Learned estimates of DFT results for possibly hypothetical materials

We ran ML-r²SCAN+rVV10 on orthorhombic Sb2Se3(100) covered by cubic KMgF3(110) (remark: this method failed a lab check) and found that its work of separation (WoS) is 0.29 J/m^2.

When cubic Cu(110) covered by trigonal SrMg2Sb2(0001), fit 4 is calculated with ML-r²SCAN+rVV10 (remark: this method failed a lab check), the work of separation (WoS) is 1.82 J/m^2.

When Pnma Ca3AsN(100) on Fd-3m Si(111) is calculated with ML-r²SCAN+rVV10 (remark: this method failed a lab check), the work of separation (WoS) is 1.77 J/m^2.

We ran ML-r²SCAN+rVV10 on hexagonal BaNiO3(11-20) covered by W(100) (Im-3m) (remark: this method failed a lab check) and found that its work of separation (WoS) is 4.75 J/m^2.

When orthorhombic LaCrO3(001) covered by orthorhombic ScAlO3(001) is calculated with ML-r²SCAN+rVV10 (remark: this method failed a lab check), the work of separation (WoS) is 3.74 J/m^2.

We ran ML-r²SCAN+rVV10 on F-43m InSb(100) on Pnma Sb2Se3(100) (remark: this method failed a lab check) and found that its work of separation (WoS) is 0.30 J/m^2.

When orthorhombic CaTi2O4(001) covered by orthorhombic PtSi(101) is calculated with ML-r²SCAN+rVV10 (remark: this method failed a lab check), the work of separation (WoS) is 2.02 J/m^2.

We ran ML-r²SCAN+rVV10 on tetragonal Ga2AsP(100) [zincblende (110)] covered by cubic Li2Te(110) (remark: this method failed a lab check) and found that its work of separation (WoS) is 0.66 J/m^2.

When cubic KI(100) covered by cubic Fe(111) is calculated with ML-r²SCAN+rVV10 (remark: this method failed a lab check), the work of separation (WoS) is 0.57 J/m^2.

We ran ML-r²SCAN+rVV10 on cubic CaS(100) covered by rhombohedral Bi2Se3(0001) (remark: this method failed a lab check) and found that its work of separation (WoS) is 0.33 J/m^2.

We ran ML-r²SCAN+rVV10 on cubic InP(110) covered by orthorhombic SiS2(010) (remark: this method failed a lab check) and found that its work of separation (WoS) is 0.19 J/m^2.

When hexagonal AlN(11-20) covered by hexagonal WC(10-10) is calculated with ML-r²SCAN+rVV10 (remark: this method failed a lab check), the work of separation (WoS) is 2.00 J/m^2.

When Fm-3m YH2(111) on P63/mcm Y5Si3(0001) is calculated with ML-r²SCAN+rVV10 (remark: this method failed a lab check), the work of separation (WoS) is 1.36 J/m^2.

We ran ML-r²SCAN+rVV10 on P4/mbm YB4(100) on I4/mmm KAgO(110) (remark: this method failed a lab check) and found that its work of separation (WoS) is 2.01 J/m^2.

When Pnma YScO3(110) on Pnnm In4Te3(100) is calculated with ML-r²SCAN+rVV10 (remark: this method failed a lab check), the work of separation (WoS) is 0.81 J/m^2.

We ran ML-r²SCAN+rVV10 on I4/mcm CuAl2(110) on 4H SiC(0001)A (remark: this method failed a lab check) and found that its work of separation (WoS) is 3.66 J/m^2.

We ran ML-r²SCAN+rVV10 on Pnma ZrPtGe(001) on C2/m MnSbS3(001) (remark: this method failed a lab check) and found that its work of separation (WoS) is 1.52 J/m^2.

We ran ML-r²SCAN+rVV10 on hexagonal Ti2AlC(0001) covered by orthorhombic NbB(010) (remark: this method failed a lab check) and found that its work of separation (WoS) is 4.58 J/m^2.

When tetragonal CuGaSe2(103) covered by cubic Nb(110) is calculated with ML-r²SCAN+rVV10 (remark: this method failed a lab check), the work of separation (WoS) is 2.69 J/m^2.

When orthorhombic Sr2Si(100) covered by cubic BN(110) is calculated with ML-r²SCAN+rVV10 (remark: this method failed a lab check), the work of separation (WoS) is 0.68 J/m^2.

When hexagonal MoSe2(0001) covered by orthorhombic FeAl3Si2(001) is calculated with ML-r²SCAN+rVV10 (remark: this method failed a lab check), the work of separation (WoS) is 0.72 J/m^2.

When orthorhombic BeO2H2(001) covered by orthorhombic Nb3B4(001) is calculated with ML-r²SCAN+rVV10 (remark: this method failed a lab check), the work of separation (WoS) is 1.35 J/m^2.

We ran ML-r²SCAN+rVV10 on cubic AlAs(110) covered by tetragonal CuGaS2(110) (remark: this method failed a lab check) and found that its work of separation (WoS) is 1.36 J/m^2.

When monoclinic V2Se9(110) covered by trigonal Te(10-10) is calculated with ML-r²SCAN+rVV10 (remark: this method failed a lab check), the work of separation (WoS) is 0.27 J/m^2.

We ran ML-r²SCAN+rVV10 on monoclinic ZrSe3(001) covered by tetragonal BiOF(001), fit 2 (remark: this method failed a lab check) and found that its work of separation (WoS) is 0.29 J/m^2.

When cubic ZnTe(100) covered by tetragonal MoO2(100) is calculated with ML-r²SCAN+rVV10 (remark: this method failed a lab check), the work of separation (WoS) is 0.45 J/m^2.

We ran ML-r²SCAN+rVV10 on orthorhombic MgSiN2(010) covered by tetragonal Cu2WS4(001) (remark: this method failed a lab check) and found that its work of separation (WoS) is 0.41 J/m^2.

When Fm-3m PbTe(100) on Fm-3m SrPo(100) is calculated with ML-r²SCAN+rVV10 (remark: this method failed a lab check), the work of separation (WoS) is 0.54 J/m^2.

When orthorhombic Zn2PN3(100) covered by tetragonal MgF2(100) is calculated with ML-r²SCAN+rVV10 (remark: this method failed a lab check), the work of separation (WoS) is 0.68 J/m^2.

When orthorhombic Si2N2O(110) covered by cubic ZrIr3(100) is calculated with ML-r²SCAN+rVV10 (remark: this method failed a lab check), the work of separation (WoS) is 2.86 J/m^2.

When orthorhombic InGaN2(100) [wurtzite (11-20)] covered by cubic C(100) is calculated with ML-r²SCAN+rVV10 (remark: this method failed a lab check), the work of separation (WoS) is 3.85 J/m^2.

We ran ML-r²SCAN+rVV10 on orthorhombic Ca2Si(001) covered by monoclinic TaON(100) (remark: this method failed a lab check) and found that its work of separation (WoS) is 1.60 J/m^2.